Surrogate-model predictions

4H-SiC, (H_i–Sc_Si) defect complex | ML-HSE06 | binding energy (positive if they attract) (Sc_Si(-1) + H_i(+1) → Sc_Si–H_i(0)): 1.69 eV
o-HfO2 (space group Pca21, #29), (O_i–Sn_Hf) defect complex | estimated HSE06 | binding energy (positive if they attract) (Fermi level at mid-gap): 0.2 eV
diamond cubic Si (space group Fd-3m), interstitial C next to interstitial Li | ML-HSE06 | binding energy (positive if they attract) (C_i(-1) + Li_i(+1) + e⁻ → C_i–Li_i(-1)): 1.3 eV
monoclinic ZrO2, (W_Zr–Sc_Zr) defect complex | estimated HSE06 | binding energy (positive if they attract) (Sc_Zr(-1) + W_Zr(-1) → Sc_Zr–W_Zr(-2)): -0.13 eV
zinc-blende GaAs (space group F-43m, #216), (H_i–Ti_Ga) defect complex | estimated HSE06 | binding energy (positive if they attract) (Ti_Ga(0) + H_i(+1) → Ti_Ga–H_i(+1)): 0.27 eV
zinc-blende GaP (space group F-43m), Nb on Ga's site next to interstitial H | estimated HSE06 | binding energy (positive if they attract) (between neutral defects): 1.29 eV
wurtzite GaN (space group P63mc, #186), (Mo_Ga–Mg_Ga) defect complex | ML-HSE06 | binding energy (positive if they attract) (Mg_Ga(-1) + Mo_Ga(0) → Mg_Ga–Mo_Ga(-1)): 0.09 eV
bixbyite In2O3 (space group Ia-3), Be on In's site next to Ti on In's site | estimated HSE06 | binding energy (positive if they attract) (Be_In(0) + Ti_In(+1) → Be_In–Ti_In(+1)): 0.19 eV